Surrogate-model predictions

wurtzite GaN, Ni on Ga's site next to Zr on Ga's site by ML-predicted HSE06 -> pair binding energy at total charge +1 0.04 eV
α-quartz SiO2, single Li atom replacing Si adjacent to an interstitial Na atom by ML-predicted HSE06 -> binding energy (positive if they attract) (Fermi level at mid-gap) 3.26 eV
rutile SnO2 (P42/mnm), cobalt interstitial beside lanthanum at a tin site by surrogate HSE06 -> binding energy with the Fermi level at mid-gap 1.2 eV
2H-WSe2, substitutional Ti on the W site and a single F atom replacing Se on neighbouring sites by ML-predicted HSE06 -> binding energy (positive if they attract) (between neutral defects) 1.92 eV
3C-SiC, substitutional Be on the C site as a nearest neighbour of the Pd-on-C substitution by surrogate HSE06 -> binding energy (positive if they attract) (Be_C(-1) + Pd_C(+1) → Be_C–Pd_C(0)) 2.04 eV
rhombohedral LaAlO3, C on O's site next to a vacancy of La by surrogate HSE06 -> equilibrium binding energy at the conduction band's bottom -1.03 eV
hafnon (HfSiO4), Ge on the Si sublattice as a nearest neighbour of the Ag-on-Hf substitution by ML-predicted HSE06 -> pair binding energy at total charge +1 0.2 eV
Si-I, gallium in place of one silicon atom beside a B_Si substitution by ML-predicted HSE06 -> energy lowering upon pairing, B_Si(-1) + Ga_Si(-1) → B_Si–Ga_Si(-2) -0.45 eV
wurtzite ZnO, F occupying one O site and the Lu_Zn substitutional defect on neighbouring sites by ML-HSE06 -> neutral binding energy -0.59 eV
InGaZnO4 (P2/m), first-neighbour pair formed by Si at a site normally held by Ga and Lu at a site normally held by Zn, an ordered alloy by ML-estimated HSE06 -> binding energy (positive if they attract) (between neutral defects) -0.18 eV
wurtzite AlN (P63mc), nearest-neighbour configuration of As at a site normally held by Al and Li at a site normally held by Al by surrogate HSE06 -> binding energy at E_F = mid-gap 2.36 eV
zinc-blende CdTe (F-43m), 1NN complex of a single P atom replacing Te with one N atom in place of a host Te atom by ML-predicted HSE06 -> binding energy for E_F pinned at the valence band's top 0.6 eV